Estimates for ideal, clean interfaces

Within ML-r²SCAN+rVV10, a film of PdTe(10-10) [P63/mmc] on Ta2B(001) [I4/mcm] is found to have a work of separation of 3.22 J/m².
a film of HgIn(01-12) [R-3m] on YGe(001) [Cmcm] was studied in ML-r²SCAN+rVV10, where its work of separation equals 1.42 J/m².
Within ML-r²SCAN+rVV10, P-3m1 Co2AlSi2(0001) on I-42d SiO2(101) (remark: this method failed a lab check: work of separation) is found to have a work of separation of 1.85 J/m².
a film of B13C2(0001) [R-3m] on Al5C3N(0001) [P63/mmc] was studied in ML-r²SCAN+rVV10 (remark: this method failed a lab check: work of separation), where its work of separation equals 2.35 J/m².
the Ni(001)/MoO2(100) (tugarinovite structure) interface was studied in ML-r²SCAN+rVV10 (remark: this method has passed no lab check, and failed one on pairs that react), where its work of separation equals 2.3 J/m².
Within ML-r²SCAN+rVV10, a film of Cu(100) [Fm-3m] on GaO2H(100) [Pnma] (remark: this method failed a lab check: work of separation) is found to have a work of separation of 0.7 J/m².
a film of CuInTe2(001) [I-42d] on Sr2TiO4(001) [I4/mmm] was studied in ML-r²SCAN+rVV10, where its work of separation equals 0.39 J/m².
a film of YH2(110) [Fm-3m] on CdF2(110) [Fm-3m] was studied in ML-r²SCAN+rVV10 (remark: this method failed a lab check: work of separation), where its work of separation equals 2.55 J/m².